Estimates for ideal, clean interfaces

Formula  Theory  Remark  Result
Pnma GdAlO$_{3}$ (001)/F$\bar{4}$3m ScNiSb (110) junction  surrogate r2SCAN+rVV10  -  work of separation per unit area 1.18 J/m²
Fm$\bar{3}$m CaTe (100)/R$\bar{3}$m NaRhO$_{2}$ (10$\bar{1}$4) junction  surrogate r2SCAN+rVV10  -  work of separation per unit area 0.78 J/m²
La (111) coating on SrMoO$_{4}$ (112)  surrogate r2SCAN+rVV10  this method failed a lab check: a work of adhesion's change between two substrates  interface separation energy 1.69 J/m²
Fm$\bar{3}$m Rh (100)/I4/mcm Hf$_{2}$Si (001) junction  surrogate r2SCAN+rVV10  -  work of separation per unit area 5.87 J/m²
P2$_{1}$/c NdSe$_{2}$ (10$\bar{2}$)/Fm$\bar{3}$m Na$_{2}$Se (111) junction  surrogate r2SCAN+rVV10  -  work of separation per unit area 0.35 J/m²
Fd-3m Fe3O4(110) on Fm-3m Li2Se(110)  surrogate r2SCAN+rVV10  this method failed a lab check: work of separation  work of separation per unit area 1.4 J/m²
P6$_{3}$mc MgTe (10$\bar{1}$0)/P2$_{1}$/m ZrSe$_{3}$ (001) junction  surrogate r2SCAN+rVV10  -  work of separation per unit area 0.23 J/m²
Pnma SrTa$_{2}$O$_{6}$ (101)/Fm$\bar{3}$m LiF (100) junction  surrogate r2SCAN+rVV10  -  work of separation per unit area 0.64 J/m²
Fddd TiSi$_{2}$ (010)/P$\bar{6}$m2 TaN (10$\bar{1}$1) junction  surrogate r2SCAN+rVV10  -  work of separation per unit area 3.43 J/m²
Sr (111) coating on YVO$_{4}$ (110)  surrogate r2SCAN+rVV10  this method failed a lab check: a work of adhesion's change between two substrates  interface separation energy 1.16 J/m²
I4/mmm HfH$_{2}$ (101)/I$\bar{4}$ ZnAl$_{2}$Te$_{4}$ (100) junction  surrogate r2SCAN+rVV10  this method failed a lab check: work of separation  work of separation per unit area 0.63 J/m²
P6/mmm ScB$_{2}$ (11$\bar{2}$0)/Pnma Co$_{2}$Si (100) junction  surrogate r2SCAN+rVV10  -  work of separation per unit area 4.63 J/m²
Fm-3m Cu(110) on P21/m Ir4Si5(001)  surrogate r2SCAN+rVV10  -  work of separation per unit area 3.42 J/m²
Fd-3m Pd13Te3(100) on Pmn21 Te2SO7(010)  surrogate r2SCAN+rVV10  this method failed a lab check: work of separation  work of separation per unit area 0.43 J/m²
I4/mcm Ta$_{5}$Si$_{3}$ (110)/Ama2 Sr$_{2}$SnS$_{4}$ (010) junction  surrogate r2SCAN+rVV10  this method failed a lab check: work of separation  work of separation per unit area 2.1 J/m²
Fm-3m RbI(110) on R-3m Sb2Te3(0001)  surrogate r2SCAN+rVV10  -  work of separation per unit area 0.2 J/m²
C2 Ni$_{5}$Ge$_{3}$ (100)/P$\bar{6}$m2 InSe (0001) junction  surrogate r2SCAN+rVV10  this method failed a lab check: work of separation  work of separation per unit area 0.89 J/m²
P4/mmm TiAl (101)/R$\bar{3}$c Fe$_{2}$O$_{3}$ (10$\bar{1}$1) junction  surrogate r2SCAN+rVV10  this method failed a lab check: work of separation  work of separation per unit area 3.45 J/m²
P4/mbm YB$_{4}$ (001)/P4/nmm LiOH (001) junction  surrogate r2SCAN+rVV10  this method failed a lab check: work of separation  work of separation per unit area 2.35 J/m²
P6$_{3}$/mmc NiAs (10$\bar{1}$0)/I4/mcm SrS$_{2}$ (001) junction  surrogate r2SCAN+rVV10  this method failed a lab check: work of separation  work of separation per unit area 1.07 J/m²
Fm$\bar{3}$m Au (111)/I$\bar{4}$2m V$_{3}$S (110) junction  surrogate r2SCAN+rVV10  -  work of separation per unit area 2.43 J/m²
I4/mcm TiSb$_{2}$ (110)/P6/mmm HfB$_{2}$ (10$\bar{1}$1) junction  surrogate r2SCAN+rVV10  -  work of separation per unit area 2.39 J/m²
Pnma Nb$_{2}$C (100)/I4$_{1}$/a SrMoO$_{4}$ (101) junction  surrogate r2SCAN+rVV10  this method failed a lab check: work of separation  work of separation per unit area 1.85 J/m²
P4$_{2}$/mnm IrO$_{2}$ (110)/P4$_{2}$/mnm TiO$_{2}$ (100) junction  surrogate r2SCAN+rVV10  this method failed a lab check: work of separation  work of separation per unit area 1.09 J/m²